Surrogate-model predictions

monoclinic HfO2 in P21/c, Sn on Hf's site next to interstitial H | estimated HSE (remark: shallow levels aren't counted) | E(−/+) - E_VBM: 3.9 eV